Machine-learning estimates, not calculations

ML-estimated r²SCAN+rVV10 predicts that the I4₁md NbAs(001)/Pm-3m BaMoO₃(100) interface has a work of separation (WoS) of 2.89 J/m2. ML-estimated r²SCAN+rVV10 predicts that Fm-3m Co2MnSi(211) on Im-3m Fe(100) has a work of separation (WoS) of 4.18 J/m2. ML-estimated r²SCAN+rVV10 gives the P6₃/mmc Ru(0001)/I4/mmm TiH₂(101) interface a work of separation (WoS) of 3.8 J/m2. ML-estimated r²SCAN+rVV10 predicts that the Fd-3m HfW₂(100)/R-3m NaRhO₂(0001) interface (remark: this method failed a lab check: work of separation) has a work of separation (WoS) of 1.12 J/m2.